Estimates for ideal, clean interfaces

When Ag(111) on IrSi(011) (MnP structure) is calculated with surrogate r2SCAN+rVV10 (remark: this method has passed no lab check, and failed one on pairs that react), the work of separation is 2.2 J/m². When TiW (111) [bcc (111)] deposited on Ir (111) is calculated with surrogate r2SCAN+rVV10, the work of separation is 5.5 J/m². We ran surrogate r2SCAN+rVV10 on BaI2 (100) deposited on LiRhO2 (0001) and found that its work of separation is 0.3 J/m². When Cmcm TaB(001) on Fd-3m LiGa(100) is calculated with surrogate r2SCAN+rVV10, the work of separation is 2.8 J/m². We ran surrogate r2SCAN+rVV10 on Y5Ge3 (10-10) deposited on ThS2 (100) (remark: this method failed a lab check: work of separation) and found that its work of separation is 2.2 J/m². When the YVO4 (100)–CuZn (110) interface is calculated with surrogate r2SCAN+rVV10 (remark: this method failed a lab check: a work of adhesion's change between two substrates), the work of separation is 0.6 J/m². We ran surrogate r2SCAN+rVV10 on TmMg (100) deposited on SrH2 (001) (remark: this method failed a lab check: work of separation) and found that its work of separation is 1.3 J/m². We ran surrogate r2SCAN+rVV10 on NbIr (110) deposited on MoSe2 (0001) (remark: this method failed a lab check: work of separation) and found that its work of separation is 1.6 J/m².